Neither calculated nor measured, every value below is a machine-learned model's estimate of what the named method would find. Some random noise has been added.

The ML-r2SCAN minimum segregation energy (interface minus semiconductor interior, at the most favourable site) for a single In atom replacing Si located at the Si(110)/Rh2Si (Co2Si type) boundary (remark: an idealized interface) is -1.3 eV.
Q: What is the ML-HSE06 pair stabilization energy (energy saved by combining two neutral defects into a neutral complex) for the first-neighbour pair formed by substitutional Ta on the Mo site and C substituting for Se in monolayer MoSe2? A: 0.5 eV.
If ML-HSE06 is used for one Ru atom in an interstitial position trapped by the Te2V cluster in silicon, the resulting trap binding energy (last interstitial only, all species neutral, positive if trapped) is 2.25 eV.
Going by ML-HSE06, the neutral-pair binding energy for a single Br atom replacing Si and Zn substituting for Ge side by side in SiGe should be about 2.4 eV.
Note that the ML-r2SCAN+rVV10 relaxed work of separation (impurity left on the energetically preferred surface) for the Rh(111)/O-ended delafossite-type PdCoO2(0001) interface after the addition of 0.43 ML of Cl (remark: this method has passed no lab check, and failed one on pairs that react) is 0.4 J/m2.
The ML-HSE06 data give the pair binding strength (energy by which the neutral pair lies below its separate neutral constituents) for a complex of a single Pt atom replacing Ge and an interstitial Fe atom at nearest-neighbour separation in SiGe (F-43m) as about 1.89 eV.
